crystal & space group & case & theory & remark & result \\
\hline
β-Al0.75Ga1.25O3/β-Al0.5In0.25Ga1.25O3 heterojunction, strained to β-In0.25Ga1.75O3 (010) & - & - & an ML model of a dielectric-dependent hybrid + spin-orbit coupling & this method failed a lab check & electron barrier from the first layer into the second -0.48 eV \\
amorphous Cu58N42 (at.%) & - & - & ML-DFT (r2SCAN) & a learned potential made the glass & formation energy 0.48 eV/atom \\
amorphous (BaO)0.787(ZrO2)0.149(Al2O3)0.064 & - & - & ML-r²SCAN+rVV10 & a learned potential made the glass & formation energy -3.13 eV/atom \\
Al0.0625Ga0.9375As0.1875Sb0.8125/AlP heterojunction, strained to InP (001) & - & - & ML-HSE06 + spin-orbit coupling & this method failed a lab check & electron barrier from the first layer into the second -0.52 eV \\
UTi16PO30 & Pca2_1, no. 29 & - & ML-r²SCAN and HSE06 & - & electronic permittivity 6.12 \\
HgBe2In2I6 (mercury beryllium indium iodide) & P-1, no. 2 & - & ML-r²SCAN+rVV10 & - & hole mass 0.94 m_e \\
La3AlTe6 (lanthanum aluminum telluride) & P2_12_12, no. 18 & - & ML-DFT (r2SCAN) & - & electronic permittivity by r2SCAN 9.7 \\
(0001) ZnSb2O6 surface & P-31m, no. 162 & - & ML-DFT (r2SCAN) & - & ionization energy 8.01 eV \\
amorphous Al70Ga30 oxide & - & - & ML-DFT (r2SCAN) & a learned potential made the glass & formation energy -2.84 eV/atom \\
MgAl2Se4 (0001) (R-3m) contacted by MoP (10-10) (P-6m2), lattice match 2 & - & - & ML-r²SCAN+rVV10 with HSE06 band edges & this method failed a lab check & electron barrier 1.60 eV \\
a-SiO2/(W,Lu)Ox/a-HfO2 (interlayer with W:Lu = 50:50 and 10.9×10¹⁴ cations cm⁻²) & - & - & ML-DFT (r2SCAN) & a learned potential made the glass; this method failed a lab check; the HfO2 is largely crystalline & threshold shift -0.083 V \\
Mg14GaSi (magnesium gallium silicide) & P-6m2, no. 187 & - & ML-DFT (r2SCAN) & - & formation energy 0.02 eV/atom \\
In0.75Al0.25P/Al0.5Ga0.5As heterojunction, strained to GaAs (001) & - & - & ML-HSE06 + spin-orbit coupling & this method failed a lab check & hole barrier from the first layer into the second -0.24 eV \\
In0.3125Ga0.6875As/In0.1875Al0.3125Ga0.5P heterojunction, strained to GaAs (110) & - & - & ML-HSE06 + spin-orbit coupling & this method failed a lab check & electron barrier from the first layer into the second 0.45 eV \\
ordered KSr0.5Ca0.5HfTcO6 & P3m1, no. 156 & - & ML-hybrid DFT (HSE06) & - & estimated band gap 0.68 eV \\
amorphous Co83Zr9Si8 (at.%) & - & - & ML-DFT (r2SCAN) & a learned potential made the glass & density 8.28 g/cm³ \\
Be2SiO4 & P-42m, no. 111 & - & ML-r²SCAN, with HSE06's ε∞ & - & static dielectric constant 6.06 \\
amorphous Ti75Ta10B15 (at.%) & - & - & ML-DFT (r2SCAN) & a learned potential made the glass & density 5.92 g/cm³ \\
BN (0001) (P6_3/mmc) contacted by K (110) (Im-3m) & - & - & ML-r²SCAN+rVV10 with HSE06 band edges & this method failed a lab check & electron barrier 0.67 eV \\
amorphous (In2O3)0.776(Al2O3)0.093(SnO2)0.131 & - & - & ML-r²SCAN+rVV10 & a learned potential made the glass & Young's modulus 112 GPa \\
ScAu2Ge & Cmcm & (010) surface & ML-DFT (r2SCAN) & - & surface energy 0.98 J/m2 \\
SnO2-TeO2-PbO glass (molar ratio 49:35:16) & - & - & ML-r²SCAN+rVV10 & a learned potential made the glass & density 6.35 g/cm³ \\
Al2Te3 (aluminum telluride) & R-3c, no. 167 & (01-12) face, from the bulk band edges & ML-hybrid DFT (HSE06) & - & ionization energy 5.51 eV \\
(112) Cs2AgTlBr4Cl2 surface & I4/mmm, no. 139 & - & ML-r²SCAN+rVV10 & - & surface energy 0.26 J/m2 \\